Machine-learning estimates, not calculations

## monoclinic HfO2 (No. 14), rhenium-boron pair (Re_Hf–B_Hf)
surrogate HSE results
remark: shallow levels aren't counted
E(3−/2−) - E_VBM: 5.2 eV

## Si, manganese-carbon pair (Mn_i–C_Si)
ML-estimated HSE results
remark: shallow levels aren't counted
E(+/2+) - E_VBM: 0.25 eV

## InGaZnO4 (P2/m), Hf on In's site next to interstitial K, an ordered alloy
surrogate HSE results
complex binding energy (Fermi level at the conduction band minimum, > 0 is attractive): -0.21 eV

## rutile O2Ti, tungsten-beryllium pair (W_Ti–Be_Ti)
ML-HSE results
remark: shallow levels aren't counted
E(0/2+) - E_VBM: 0.56 eV

## 3C-CSi, migration of the Re_C–V_C pair, 1- charge state
ML-r²SCAN results
migration barrier: 4.68 eV

## SnO2 (P42/mnm), C migration by the interstitial mechanism, rutile, charge 0
ML-r²SCAN results
migration barrier: 1.61 eV

## corundum (Al2O3), sodium-carbon pair (Na_Al–C_O)
ML-HSE results
remark: shallow levels aren't counted
E(3−/2−) - E_VBM: 5.23 eV

## beta-N4Si3, indium-arsenic pair (In_Si–As_Si)
surrogate HSE results
complex binding energy (As_Si[−] + In_Si[−] -> (As_Si-In_Si)[2−], > 0 is attractive): -0.33 eV